Estimates for ideal, clean interfaces

Al2TiO5 (010)/SrF2 (110) stack by ML-predicted r2SCAN+rVV10 → work of interfacial separation 0.86 J m⁻²
Sn (101)/InN (10-10) stack by ML-predicted r2SCAN+rVV10 (remark: this method failed a lab check: work of separation) → work of interfacial separation 1.54 J m⁻²
NbB (010)/K2Te (110) stack by ML-predicted r2SCAN+rVV10 (remark: this method failed a lab check: work of separation) → work of interfacial separation 0.96 J m⁻²
Pd4Se (110)/Dy (10-10) stack by ML-predicted r2SCAN+rVV10 → work of interfacial separation 4.24 J m⁻²
Pd5B2 (100)/Yb (111) stack by ML-predicted r2SCAN+rVV10 → work of interfacial separation 3.11 J m⁻²
YSF (0001)/BaZnOS (110) stack by ML-predicted r2SCAN+rVV10 → work of interfacial separation 1.1 J m⁻²
I41md NbAs(101) on Im-3m Na(111) by ML-predicted r2SCAN+rVV10 → work of interfacial separation 1.5 J m⁻²
Sn (100)/Ca2SnO4 (010) stack by ML-predicted r2SCAN+rVV10 (remark: this method failed a lab check: work of separation) → work of interfacial separation 1.28 J m⁻²
I4/mmm Ca4P2O(001) on F-43m GaSb(100) by ML-predicted r2SCAN+rVV10 → work of interfacial separation 0.95 J m⁻²
Nb3Au (110)/cubic C (100) stack by ML-predicted r2SCAN+rVV10 (remark: this method failed a lab check: work of separation) → work of interfacial separation 4.67 J m⁻²
ThIr5 (0001)/Ir (100) stack by ML-predicted r2SCAN+rVV10 → work of interfacial separation 5.75 J m⁻²
LaRh2 (110)/TaSi2 (10-10) stack by ML-predicted r2SCAN+rVV10 → work of interfacial separation 4.31 J m⁻²